At the ML-r2SCAN level, amorphous Si40Sc37Al19Ti4 oxide (remark: a learned potential made the glass) shows an estimated bandgap with tail states of 3.70 eV. At the ML-r2SCAN level, amorphous Al52Ca38Ti5As5 oxide (remark: a learned potential made the glass) shows an estimated bandgap with tail states of 3.75 eV.